Estimates for ideal, clean interfaces

Crystal & Theory & Remark & Work of separation [J/m²] \\
\hline
P63/mmc Ta4AlC3(0001) on P3121 IrGe4(0001) & ML-predicted r2SCAN+rVV10 & - & 4 \\
cubic SrPd$_2$(111) on top of B2 SmRh(111) & ML-predicted r2SCAN+rVV10 & - & 2.6 \\
TiN(001) on NiSi(210) (MnP structure) & ML-predicted r2SCAN+rVV10 & this method has passed no lab check, and failed one on pairs that react & 1.9 \\
Co(0001) coating on TaN-ended TaN(10$\bar{1}$1) (tungsten carbide structure) & ML-predicted r2SCAN+rVV10 & this method has passed no lab check, and failed one on pairs that react & 3.8 \\